Approximate values from a learned model (not simulated directly):

* Zr12TlTc3SbTe5 (P-3m1): ML-r2SCAN shear modulus μ 51 GPa
* LiBiMgO4 (Imma): ML-r2SCAN shear modulus μ 49 GPa
* KNa2AsO4 (I-42m): ML-HSE06 predicted band gap 5.48 eV
* CaAgBiSe3 (P21/m), T/K = 300: ML-r2SCAN+rVV10 lattice thermal conductivity without isotope scattering 0.80 W m⁻¹ K⁻¹
* CeMg2Co6P6 (I4/mmm): ML-r2SCAN predicted band gap 0.00 eV
* CeMoBO6 (P21/c): ML-HSE06 predicted band gap 2.97 eV
* Pd3Au2Ga2 (R-3m): ML-r2SCAN formation energy from the elements -0.40 eV atom⁻¹
* Zn7FeSi21B3W4 (R3m): ML-r2SCAN predicted band gap 0.00 eV
* Ti3Rh2Al(310) surface (Fd-3m): ML-r2SCAN γ_surf 2.17 J m⁻²
* a-Hf0.72La0.17Zr0.11O1.915: ML-r2SCAN+rVV10 (remark: a learned potential made the glass) gravimetric density 8.44 g/cm³
* Re3Ru(310) surface (Pm-3n): ML-r2SCAN E_vac − E_F 4.73 eV
* SnW (Fm-3m): ML-r2SCAN+rVV10 bulk modulus B 142 GPa